Estimates for ideal, clean interfaces

Crystal & Theory & Remark & Work of separation [J/m²] \\
\hline
film of P4_32_12 Y2Ge2O7(001) on Fm-3m PbTe(100) & ML-predicted r2SCAN+rVV10 & - & 0.74 \\
film of Cmcm YGe(010) on R3m NiS(11-20) & ML-predicted r2SCAN+rVV10 & - & 2.24 \\
film of Fm-3m MgO(100) on P4/nmm PrOI(001) & ML-predicted r2SCAN+rVV10 & - & 0.24 \\
film of Fd-3m LiGa(110) on I-42d CuAlTe2(110) & ML-predicted r2SCAN+rVV10 & this method failed a lab check: work of separation & 1.16 \\
film of P6/mmm ThIr5(11-21) on P6_3mc GaN(10-10) & ML-predicted r2SCAN+rVV10 & this method failed a lab check: work of separation & 2.91 \\
film of Pnma Ru4Si3(001) on Pnma BaCu2Se2(100) & ML-predicted r2SCAN+rVV10 & this method failed a lab check: work of separation & 2.55 \\
Im-3m Na(110) on R-3m NaYS2(10-11) & ML-predicted r2SCAN+rVV10 & this method failed a lab check: work of separation & 0.51 \\
I4122 CdAs2(100) on P63/mmc GaS(0001) & ML-predicted r2SCAN+rVV10 & - & 0.35 \\
Cu(111) on Nb2C(01−12) (anti-CdI2 structure) & ML-predicted r2SCAN+rVV10 & this method has passed no lab check, and failed one on pairs that react & 3.13 \\
film of Fm-3m Pt(110) on Fd-3m SrPd2(111) & ML-predicted r2SCAN+rVV10 & - & 2.97 \\
Cmcm NbB(001) on I4/mcm Ta2Ni(110) & ML-predicted r2SCAN+rVV10 & - & 5.64 \\
P63/mmc Nb2AlC(10-10) on Fm-3m PbTe(100) & ML-predicted r2SCAN+rVV10 & this method failed a lab check: work of separation & 1.31 \\
Pm-3m NdCd(111) on Fm-3m ScB12(111) & ML-predicted r2SCAN+rVV10 & - & 4.08 \\
film of P4/mmm FePd(001) on P-3m1 CaI2(0001) & ML-predicted r2SCAN+rVV10 & this method failed a lab check: work of separation & 0.38 \\
film of I4/mcm CuAl2(101) on I-42d CuBSe2(110) & ML-predicted r2SCAN+rVV10 & this method failed a lab check: work of separation & 1.13 \\
film of P2_1 Te2O5(100) on R-3m RbHoS2(11-20) & ML-predicted r2SCAN+rVV10 & - & 1.16 \\
film of P6_3/mmc Er(0001) on Pm-3m VTc(100) & ML-predicted r2SCAN+rVV10 & - & 4.07 \\
Ce(111) on AlPO4(10−12) (berlinite structure) & ML-predicted r2SCAN+rVV10 & this method failed a lab check: a work of adhesion's change between two substrates & 1.68 \\
AlN(10−10) (wurtzite structure) covered by Mo(110) & ML-predicted r2SCAN+rVV10 & this method failed its lab check & 3.13 \\
film of Pm-3m ScAl3(110) on R3c BiFeO3(11-20) & ML-predicted r2SCAN+rVV10 & this method failed a lab check: work of separation & 3.25 \\
Y2Si2O7(111) (thortveitite structure) covered by Au(001) & ML-predicted r2SCAN+rVV10 & this method failed a lab check: a work of adhesion's change between two substrates & 0.68 \\
film of F-43m InSb(111)B on P-3m1 CaMg2Bi2(0001) & ML-predicted r2SCAN+rVV10 & - & 0.97 \\
film of P6_3/mmc Sr(10-10) on Im-3m Li(111) & ML-predicted r2SCAN+rVV10 & - & 0.83 \\
film of Fm-3m Th(110) on Pnma YAlO3(110) & ML-predicted r2SCAN+rVV10 & this method failed a lab check: work of separation & 1.7 \\
Fm-3m RbBr(100) on R-3m Cs2O(0001) & ML-predicted r2SCAN+rVV10 & - & 0.19 \\
film of R-3m NaRhO2(0001) on P6_3/mmc K3Sb(10-10) & ML-predicted r2SCAN+rVV10 & - & 1 \\
film of Cmce Ga(100) on Fd-3m LiZn(111) & ML-predicted r2SCAN+rVV10 & - & 1.81 \\
film of Ibam V6Si5(110) on R-3m CuAlO2(11-20) & ML-predicted r2SCAN+rVV10 & this method failed a lab check: work of separation & 1.3 \\
film of Pnma SrSnO3(101) on Pna2_1 BiInO3(110) & ML-predicted r2SCAN+rVV10 & - & 1.46 \\
film of C2/m Pt3Si(110) on Pnma BaCO3(001) & ML-predicted r2SCAN+rVV10 & this method failed a lab check: work of separation & 0.47 \\
P-3m1 PtTe2(0001) on Pm-3m YAg(100) & ML-predicted r2SCAN+rVV10 & - & 2.29 \\
film of P6/mmm ScB2(0001) on F-43m ZnTe(111)A & ML-predicted r2SCAN+rVV10 & this method failed a lab check: work of separation & 1.83 \\